Estimates, from a fitted model

# ML-estimated heat of formation [eV/atom]
NaH2F3, -2.17
Cu6Te9As4 (P1), -0.08
Cs4Au1.6Fe0.4CdCl12, -1.46
RuSO4, -1.25
HfMoS4, -1.25
Pr2Sn3Br12, -1.47
copper diiodide (CuI2), -0.23
NCl3 (R-3), 0.09
BaAl3I2Br9, -1.53
Cs2Cd6Se6, -0.84
GaCrI6, -0.58
K2TcBr6, -1.28
Sn0.09Ca0.91S, -2.28
Co0.92Cu0.08As2.92 (Im-3), -0.23
lithium metahafnate (Li2HfO3), -3.09
EuGa2Sb4Se10, -0.63